These calculated values have been blurred a little, so none is exact

SiGe, ordered as zinc blende (the real alloy is random), 0 state of mobile interstitial Ta, unpaired electrons: 1 / approximate r2SCAN (remark: If the spin changes on the way, to 3 unpaired electrons, the barrier in r2SCAN could be as low as 2.05 eV; If the spin changes on the way, to 3 unpaired electrons, the barrier in HSE06 could be as low as 2.01 eV) / migration barrier (in all three dimensions): 1.77 eV